Fe2Mg3O7 (I4/mmm, tetragonal); ML-r2SCAN+U; vibrational free energy (200 K) 60 meV/atom
As2H2O6RbV (Cmc21, orthorhombic); ML-r2SCAN+U; vibrational free energy (200 K) 85 meV/atom
GeNi2Se4 (R3m, rhombohedral); ML-r2SCAN+rVV10; vibrational free energy (200 K) 7 meV/atom
LuMnO2 (P63/mmc, hexagonal); ML-DFT-r2SCAN; vibrational free energy (200 K) 36 meV/atom
Au4O9V2 (Pc, monoclinic); ML-r2SCAN+U; vibrational free energy (200 K) 46 meV/atom
PaSc3Se8 (R-3m, rhombohedral); ML-r2SCAN+rVV10; vibrational free energy (200 K) 0 meV/atom
O4PdZn2 (Imma, orthorhombic); ML-DFT-r2SCAN; vibrational free energy (200 K) 56 meV/atom
F5Ga3O2 (Pnma, orthorhombic); ML-DFT-r2SCAN; vibrational free energy (200 K) 54 meV/atom
Ba6In3P7 (P-1, triclinic); ML-DFT-r2SCAN; vibrational free energy (200 K) -4 meV/atom
PtGdFe2O5 (Pmma); ML-r2SCAN+U; vibrational free energy (200 K) 44 meV/atom
wurtzite-stannite Cu2MnSe4Si; ML-DFT-r2SCAN; vibrational free energy (200 K) 5 meV/atom
Zr3Ti3TlInF30 (Imma); ML-DFT-r2SCAN; vibrational free energy (200 K) 38 meV/atom
olivine-type GeNaO4Y; ML-DFT-r2SCAN; vibrational free energy (200 K) 54 meV/atom
Cl4KTl3 (Im-3m, cubic); ML-r2SCAN+rVV10; vibrational free energy (200 K) -36 meV/atom
La4Zr3O12 (R-3); ML-DFT-r2SCAN; vibrational free energy (200 K) 44 meV/atom
Ni3P (Cmcm); ML-DFT-r2SCAN; vibrational free energy (200 K) 30 meV/atom
AuHf (Cmcm, orthorhombic); ML-DFT-r2SCAN; vibrational free energy (200 K) -16 meV/atom
Rb2BrAs2 (Cmcm); ML-r2SCAN+rVV10; vibrational free energy (200 K) -25 meV/atom
NaSr3BiO6 (R-3c); ML-DFT-r2SCAN; vibrational free energy (200 K) 34 meV/atom
LaO4P (I41/amd, tetragonal); ML-DFT-r2SCAN; vibrational free energy (200 K) 75 meV/atom
BiHf2Li5Te4 (Pmm2, orthorhombic); ML-DFT-r2SCAN; vibrational free energy (200 K) 5 meV/atom
As2Se6Sr2 (P21/c, monoclinic); ML-r2SCAN+rVV10; vibrational free energy (200 K) -6 meV/atom
Fe2GaLa (R-3m, rhombohedral); ML-DFT-r2SCAN; vibrational free energy (200 K) 0 meV/atom